ML estimates for possibly hypothetical materials.

Task: estimate the ML-r²SCAN+rVV10 result for BiTlSeS(01-18) surface (R3m).
Answer: ionization potential (IP) 4.72 eV